Estimates, from a fitted model

For each compound: ML-estimated static dielectric constant; ML-estimated modulus of elasticity [GPa]; ML-estimated thermal conductivity k [W/mK]; ML-estimated Debye temperature [kelvins]; ML-estimated volume per atom [Å³]
O4Si3Sr6 15.3, 88, 1.68, 355, 22
Pb0.76Sn0.24Se 276, 67, 1.32, 177, 28
B3O10PrSr4 11.1, 96, 1.41, 401, 14.0
ZrBr2.53Cl0.7 (P63/mcm) 7.6, 22.7, 1.64, 145, 31
Sr2Ca3CuGe2O10 11.5, 108, 2.04, 430, 13.9
Gd2Ta2O7F2 22.0, 172, 1.89, 378, 13.0
O3SeSn 12.9, 60, 3.10, 264, 15.1
Co(SbS3)2 (P-31m) 32.2, 58, 2.72, 256, 21
Sr5Ta3.51Nb0.49O15 33.9, 171, 1.55, 391, 13.4
Ca2H2O7Ti2 26.2, 119, 2.03, 502, 11.2
BaO6Sc2Si 16.9, 179, 3.09, 531, 12.9
B3InO9Sr3 9.8, 111, 2.05, 441, 12.4
Ca4CoCr2O12Ti2 25.1, 223, 2.62, 607, 11.0
Hf0.54Zr0.46SiO4 11.3, 280, 9.9, 645, 10.9
InMn2O6Ta 19.6, 174, 3.51, 427, 11.9
La0.036Ba1.58NbSr0.42InO6.05 30.7, 195, 2.35, 443, 14.2